A fitted model's guesses for real and hypothetical materials (not simulated directly):

[ML-DFT (r2SCAN)] AgS [C2/m]: net spin moment = 0.000 μB/atom
[ML-DFT (r2SCAN)] Na₂Ga(OH)₄Cl [P4/nmm]: predicted a_V (lowest direct gap) = -2.33 eV